Ba8Zr3Ag3Sb7O33 (space group R3c, no. 161) was studied in ML-r²SCAN shifted to the HSE06 gap, where its refractive index at 589 nm (E ⊥ c) equals 2.02. Within ML-r²SCAN+rVV10 shifted to the HSE06 gap, Y2CuAuSe4 (space group P-6m2, no. 187) is found to have a refractive index at 589 nm (E ⊥ c) of 2.68. Ac2NSeF (space group I-4m2, no. 119) was studied in ML-r²SCAN shifted to the HSE06 gap + spin-orbit coupling, where its refractive index at 589 nm (E ⊥ c) equals 2.51. CsScBr2F2 (space group P4/mmm, no. 123) was studied in ML-r²SCAN shifted to the HSE06 gap, where its refractive index at 589 nm (E ⊥ c) equals 1.73. 6H-perovskite Ba3MgRu2O9 was studied in ML-r²SCAN shifted to the HSE06 gap, where its refractive index at 589 nm (E ⊥ c) equals 2.42. LiScS2 (space group P-3m1, no. 164) was studied in ML-r²SCAN shifted to the HSE06 gap, where its refractive index at 589 nm (E ⊥ c) equals 2.69. MnO2 (space group R-3m, no. 166) was studied in ML-r²SCAN+rVV10 shifted to the HSE06 gap, where its refractive index at 589 nm (E ⊥ c) equals 2.77. Within ML-r²SCAN shifted to the HSE06 gap, K3Ti(O2)4 (space group I-42m) is found to have a refractive index at 589 nm (E ⊥ c) of 1.69. Within ML-r²SCAN shifted to the HSE06 gap, KLaO2 (space group R-3m) is found to have a refractive index at 589 nm (E ⊥ c) of 1.90. Within ML-r²SCAN shifted to the HSE06 gap, RhScCS (space group P63mc) is found to have a refractive index at 589 nm (E ⊥ c) of 4.38. Within ML-r²SCAN shifted to the HSE06 gap, ZnIn2GeO6 (space group R3, no. 146) is found to have a refractive index at 589 nm (E ⊥ c) of 2.06. Mg14InFeO16 (space group P4/mmm, no. 123) was studied in ML-r²SCAN+U shifted to the HSE06 gap, where its refractive index at 589 nm (E ⊥ c) equals 1.84. LaBiTeO6 (space group P312, no. 149) was studied in ML-r²SCAN shifted to the HSE06 gap, where its refractive index at 589 nm (E ⊥ c) equals 2.13. YNb(SO4)2 (space group R32) was studied in ML-r²SCAN shifted to the HSE06 gap, where its refractive index at 589 nm (E ⊥ c) equals 2.00. BaLa2SnO6 (space group R3) was studied in ML-r²SCAN shifted to the HSE06 gap, where its refractive index at 589 nm (E ⊥ c) equals 2.01. Within ML-r²SCAN+rVV10 shifted to the HSE06 gap, AlH2I (space group P-3m1, no. 164) is found to have a refractive index at 589 nm (E ⊥ c) of 2.09. Within ML-r²SCAN shifted to the HSE06 gap, GdNi2MnO4 (space group P-3m1, no. 164) is found to have a refractive index at 589 nm (E ⊥ c) of 2.66. Within ML-r²SCAN+U shifted to the HSE06 gap, LiCrF3 (space group I4/mcm, no. 140) is found to have a refractive index at 589 nm (E ⊥ c) of 1.53. Within ML-r²SCAN+U shifted to the HSE06 gap, AgFeMo2O8 (space group P-3m1) is found to have a refractive index at 589 nm (E ⊥ c) of 2.12. Within ML-r²SCAN shifted to the HSE06 gap, Zn3CaGe2O8 (space group P-3m1, no. 164) is found to have a refractive index at 589 nm (E ⊥ c) of 1.78. Mn3SnO8 (space group R-3m, no. 166) was studied in ML-r²SCAN+U+rVV10 shifted to the HSE06 gap, where its refractive index at 589 nm (E ⊥ c) equals 2.52. Within ML-r²SCAN+U shifted to the HSE06 gap, AgGaCr2O8 (space group P-3m1, no. 164) is found to have a refractive index at 589 nm (E ⊥ c) of 2.30. Within ML-r²SCAN+rVV10 shifted to the HSE06 gap, K2BaPtS16 (space group R-3m, no. 166) is found to have a refractive index at 589 nm (E ⊥ c) of 2.60. SnSb2Te4 (space group R-3m) was studied in ML-r²SCAN+rVV10 shifted to the HSE06 gap, where its refractive index at 589 nm (E ⊥ c) equals 4.23.